At the ML-r2SCAN level, amorphous Ge-Sc-O (cation ratio Ge:Sc = 96:4) (remark: a learned potential made the glass) shows a formation energy of -2.14 eV/atom.